CaBeGa2Ni4 (space group P4/mmm) was studied in ML-DFT (r2SCAN), where its resistivity × MFP along the best axis equals 9.5 ×10⁻¹⁶ Ω m². Sr2Pd4IrIn3 (space group P-4m2) was studied in ML-r2SCAN+rVV10, where its mean ε2 over 800–2500 nm (interband only, no Drude term) equals 41.8. C13H8Cl4P2 (space group P-1) was studied in ML-r2SCAN+rVV10 shifted to the HSE06 gap, where its real refractive index (589 nm) equals 1.92. Zr12Zn2Hg4C6N3 (space group I4/mmm) was studied in ML-DFT (r2SCAN), where its elastic constant C33 equals 268 GPa. Within ML-r2SCAN with HSE06 band edges, N on O's site in Ba3MgPtO6 (space group R-3c) (in the growth that favours it most) (remark: further charges may be stable) is found to have an E_f(q = +1, EF = E_VBM) of 2.60 eV. Within ML-r2SCAN+rVV10 shifted to the HSE06 gap, K8SnSb4 (space group P-1) is found to have a predicted onset energy in excess of the band gap Eg of 0.103 eV. Ca2LaSbO6 (space group Pc) was studied in ML-DFT (r2SCAN), where its elastic constant C11 equals 221 GPa. Tb10Mg5Al3In6Rh15 (space group I4/mmm) was studied in ML-DFT (r2SCAN), where its 400–700 nm absorption cross section per volume of a sphere in water in the small-particle limit equals 17.6 μm²/μm³. In12Ga4PdO (space group I4132) was studied in ML-DFT (r2SCAN), where its crystallographic density Dx equals 7.11 g/cm3. Within ML-DFT (r2SCAN), ScPb (space group Fm-3m) is found to have a real dielectric function ε1(633 nm) of 2.0. CaMg4Al7GaFe6 (space group Cmmm) was studied in ML-DFT (r2SCAN), where its wavelength of the reflectance dip equals 492 nm. sodium yttrium sulfide (space group R-3m) (absolute temperature 300 K) was studied in ML-r2SCAN+rVV10, where its median τph (heat carriers) equals 6.3 ps.